{"compound": "As1 Ho1 O1 Sr1", "space_group": "P21", "method": "ML-r2SCAN meta-GGA", "cell volume per atom [Å³ per atom]": 24}